Estimated by a model fitted to DFT

At the ML-predicted r2SCAN+rVV10 level, ZrAl3(001) [I4/mmm] on WB(001) [I4_1/amd] shows a work of separation of 3.58 J/m^2.
According to ML-predicted r2SCAN+rVV10, R-3m RbDyO2(0001) on F-43m TiPtSn(110) has a work of separation of 0.45 J/m^2.
At the ML-predicted r2SCAN+rVV10 level, Pd2Si(0001) [P-62m] on Th3N4(0001) [R-3m] (remark: this method failed a lab check: work of separation) shows a work of separation of 2.11 J/m^2.
At the ML-predicted r2SCAN+rVV10 level, BaPd(010) [Cmcm] on Nb4O5(100) [P4_2/nmc] shows a work of separation of 1.81 J/m^2.
According to ML-predicted r2SCAN+rVV10, Pm-3m BaZrO3(100) on P-421m BaSe3(100) has a work of separation of 0.49 J/m^2.
At the ML-predicted r2SCAN+rVV10 level, BaB2Se6(001) [Cmce] on BaZnF4(110) [Cmc2_1] shows a work of separation of 0.39 J/m^2.
According to ML-predicted r2SCAN+rVV10, CaAg(111) [Cmcm] on VNi3(001) [I4/mmm] has a work of separation of 2.63 J/m^2.
According to ML-predicted r2SCAN+rVV10, P42/mnm V8N(100) on P42/mnm CoGa3(001) has a work of separation of 3.94 J/m^2.
According to ML-predicted r2SCAN+rVV10, Au(100) [Fm-3m] on TiB2(10-11) [P6/mmm] has a work of separation of 2.86 J/m^2.
According to ML-predicted r2SCAN+rVV10, Co(100) [Fm-3m] on Ga2O3(0001) [R-3c] (remark: this method failed a lab check: work of separation) has a work of separation of 1.6 J/m^2.
At the ML-predicted r2SCAN+rVV10 level, Mo(110) [Im-3m] on GaAs(100) [F-43m] (remark: this method failed a lab check: work of separation) shows a work of separation of 3.23 J/m^2.
At the ML-predicted r2SCAN+rVV10 level, BaNb7O9(001) [P4/mmm] on MgCu2(110) [Fd-3m] shows a work of separation of 1.49 J/m^2.
According to ML-predicted r2SCAN+rVV10, YMg(111) [Pm-3m] on MgI2(0001) [P-3m1] (remark: this method failed a lab check: work of separation) has a work of separation of 0.42 J/m^2.
According to ML-predicted r2SCAN+rVV10, Fm-3m YB12(111) on P-31c Ti3O(0001) has a work of separation of 8.75 J/m^2.
At the ML-predicted r2SCAN+rVV10 level, CuBr(110) [F-43m] on YScO3(100) [Pnma] shows a work of separation of 0.91 J/m^2.
At the ML-predicted r2SCAN+rVV10 level, Ca3Ti2O7(100) [Cmc2_1] on Cu2ZnGeS4(001) [I-42m] shows a work of separation of 0.95 J/m^2.
At the ML-predicted r2SCAN+rVV10 level, Nb3Au(100) [Pm-3n] on LiZn(110) [Fd-3m] shows a work of separation of 2.9 J/m^2.
According to ML-predicted r2SCAN+rVV10, Nb3S4(10-10) [P6_3/m] on TbMg(110) [Pm-3m] has a work of separation of 2.16 J/m^2.
At the ML-predicted r2SCAN+rVV10 level, HfSe2(0001) [P-3m1] on InVO4(010) [Cmcm] shows a work of separation of 0.24 J/m^2.
At the ML-predicted r2SCAN+rVV10 level, Pd4Se(001) [P-42_1c] on Ni3Se2(10-11) [R32] shows a work of separation of 2.03 J/m^2.
At the ML-predicted r2SCAN+rVV10 level, I4/m Nb4N5(100) on P4/mmm Ba2Nb5O9(001) shows a work of separation of 1.76 J/m^2.
According to ML-predicted r2SCAN+rVV10, La(111) on top of B-ended NbB2(0001) (aluminium diboride type) (remark: this method has passed no lab check, and failed one on pairs that react) has a work of separation of 4.02 J/m^2.
At the ML-predicted r2SCAN+rVV10 level, NiSb(10-10) [P6_3/mmc] on TiRu(110) [Pm-3m] shows a work of separation of 2.58 J/m^2.
At the ML-predicted r2SCAN+rVV10 level, Y4C5(010) [Pbam] on NbIr(101) [P4/mmm] shows a work of separation of 3.49 J/m^2.